Estimates, from a fitted model

Columns: ML-estimated band gap [eV]; ML-estimated volume per atom [Å³]; ML-estimated enthalpy of formation [eV/atom]; ML-estimated bulk modulus B [GPa]; ML-estimated thermal conductivity κ [W/(m K)]
AlTe0.97Se0.03H7: 4.03 14.69 0.07 8.9 3.13
IrSbYO4Cl: 1.86 15.52 -2.0 81 2.71
Te0.2Se0.8Cl2: 2.48 29.2 -0.49 11.0 0.72
Sm1.8Nd0.2CuO4: 1.74 13.05 -3.0 141 3.55
TmNi0.864SbS0.096: 0.31 20.6 -1.0 98 3.37
Hg3AsSe3.9S0.1I: 2.13 28.5 -0.24 25.8 0.307
Cu5RbS3: 1.53 18.11 -0.49 51 0.53
Br3Cl3Cs2Pd: 1.66 31.4 -1.3 12.6 0.64